A fitted model's guesses for known or invented materials (not simulated directly).

monolayer GaS on Ag(110) was studied in ML-r2SCAN+rVV10 with HSE06 band edges (remark: this method failed a lab check), where its electron injection barrier equals 0.4 eV.
Within ML-r2SCAN with HSE06 band edges, the point defect V_Mg in magnesium acetylide [C2/c] (defect formation energy minimized over growth conditions) (remark: further charges may be stable) is found to have a formation energy (E_F = E_g/2) of 3.5 eV.
Cmcm TaB(111) on P63mc CdSe(10-10) was studied in ML-r2SCAN+rVV10 with HSE06 band edges (remark: this method failed a lab check), where its electron injection barrier equals 0.0 eV.
a Ni₃N (0001) contact on CuBSe₂ (110) was studied in ML-r2SCAN+rVV10 with HSE06 band edges (remark: this method failed a lab check), where its electron injection barrier equals 1.4 eV.
Within ML-r²SCAN, La₂Ti₅O₁₃ [C2] is found to have a formation energy from the elements of -3.5 eV/atom.
Within an ML model of a learned potential, amorphous La57Si33Y10 oxide is found to have a mass per unit volume of 5.1 g/cm3.
Within an ML model of a learned potential, non-crystalline Si₀.₈₁Al₀.₁₃Ti₀.₀₆O₁.₉₄ is found to have a mass per unit volume of 2.2 g/cm3.
ZrTi₇V₁₆O₅₆ [Cm] was studied in ML-r²SCAN, where its CBM effective mass equals 1.7 m_0.